Surrogate-model predictions

Mn atom at an interstitial site carrying total charge 0 in wurtzite ZnO was studied in ML-predicted HSE06, where its migration barrier equals 0.59 eV.
Si interstitial in charge state +1 in ZnTe in F-43m (zinc-blende) was studied in ML-estimated r2SCAN, where its migration barrier equals 0.59 eV.
Cr interstitial in charge state +1 in GaN in P63mc (wurtzite) was studied in ML-HSE06, where its energy barrier for diffusion (excluding formation) equals 1.46 eV.
The interstitial As atom, q = +1 in bixbyite Sc2O3 was studied in ML-predicted r2SCAN, where its migration barrier equals 1.26 eV.
Interstitial Ru atoms in the +2 charge state in bulk 2H-MoS2 was studied in ML-predicted r2SCAN, where its hopping barrier for long-range diffusion equals 1.3 eV.
The Se_Te-V_Te pair in the 0 charge state in zinc-blende CdTe was studied in estimated HSE06, where its migration barrier equals 1.93 eV.
Within ML-predicted r2SCAN, B atom at an interstitial site in the +3 charge state in zinc-blende GaP is found to have a migration energy of 1.17 eV.
Sb in interstitial configuration with charge +1 in AlAs (zinc-blende) was studied in ML-r2SCAN, where its long-range migration barrier equals 1.07 eV.
Within surrogate HSE06, Be-site Na with an adjacent Be vacancy, q = -3 in wurtzite BeO is found to have a migration enthalpy of 2.2 eV.
Within ML-predicted HSE06, O(As) diffusing via V(As) in the 0 charge state in GaAs in F-43m (zinc-blende) is found to have a migration enthalpy of 2.53 eV.
Se_O + V_O complex in charge state +2 in bixbyite Y2O3 was studied in ML-estimated HSE06, where its diffusion barrier equals 2.09 eV.
Within surrogate HSE06, Sb interstitial in charge state +5 in rhombohedral LiTaO3 is found to have a migration barrier of 3.51 eV.
Re migration by the interstitial mechanism in Al2O3 in R-3c (corundum, charge +3) was studied in estimated r2SCAN, where its activation energy for migration equals 4.11 eV.
Ta atom at an interstitial site with charge +2 in Ge in Fd-3m (diamond-cubic) was studied in surrogate r2SCAN, where its rate-limiting migration barrier equals 1.66 eV.
Within ML-estimated r2SCAN, the C_O–V_O complex carrying total charge -2 in monoclinic ZrO2 is found to have a diffusion barrier of 3 eV.
Within ML-estimated r2SCAN, interstitial Hf atoms, q = 0 in CaF2 (fluorite-type) is found to have a migration barrier of 1.37 eV.